Rough figures, taken from calculations and perturbed at random

Within approximate HSE, a vacancy paired with substitutional Au in Si (remark: the host may rearrange around v_Si(-2)) is found to have a binding energy Eb for Fermi energy at the conduction band edge (isolated defects minus complex) of 3.29 eV.
H in an interstitial position paired with Y on the Hf site in monoclinic HfO2 was studied in approximate HSE, where its binding energy Eb for Fermi energy at the conduction band edge (isolated defects minus complex) equals 0.03 eV.
F in an interstitial position paired with Mg on the Si site in 4H-SiC was studied in approximate HSE, where its binding energy Eb for Mg(Si)^× + F(i)^• → (Mg(Si)-F(i))^• (isolated defects minus complex) equals 2.15 eV.